formula & symmetry & theory & zero-frequency electronic birefringence Δn(0) \\
\hline
tetragonal NiAu$_2$F$_8$ & I$\bar{4}$ & ML-r²SCAN shifted to the HSE06 gap & 0.196 \\